Formula, Symmetry, Theory, Estimated band gap [eV]
Ba6ZnRu2O12, No. 12, ML-r2SCANh, 2.35